ML estimates for real and hypothetical materials (not simulated directly):

When orthorhombic Ba3Ni2O5 [#71] is calculated with ML-r²SCAN+U, the CBM effective mass is 1.1 m_0. When triclinic C32Na36Cl2N4O4Ru [#2] is calculated with ML-r²SCAN+rVV10, the CBM effective mass is 2.0 m_0. When tetragonal K2CdSiO4 [#82] is calculated with ML-HSE06 with spin-orbit coupling where it matters, over all directions, the CBM effective mass is 0.5 m_0. When monoclinic Fr6H3Br2F [#12] is calculated with ML-r²SCAN+rVV10, the CBM effective mass is 0.4 m_0. When trigonal CsKTlF9 [#152] is calculated with ML-DFT (r2SCAN), the CBM effective mass is 9 m_0. We ran ML-r²SCAN+U on Ba2InCo2GaO7 [Ima2] and found that its CBM effective mass is 0.4 m_0. We ran ML-HSE06 with spin-orbit coupling where it matters, over all directions on triclinic Pb2Pa2O7 [#1] and found that its CBM effective mass is 6 m_0. When monoclinic NdEr3S6 [#11] is calculated with ML-DFT (r2SCAN), the CBM effective mass is 0.7 m_0.